Sc4GeP2(110) slab (Cmcm, No. 63) by ML-r²SCAN → surface energy per unit area 1.33 J m-2
Ti8Ga3Sn21O8 (P1), (011) surface by ML-r²SCAN → surface energy per unit area 0.57 J m-2